Surrogate-model predictions

We ran ML-estimated HSE on the Zr–Cr complex (Zr_{C}–Cr_{C}) in 3C-silicon carbide (remark: shallow levels aren't counted) and found that its transition level below conduction band (+3/+2) is 1.83 eV.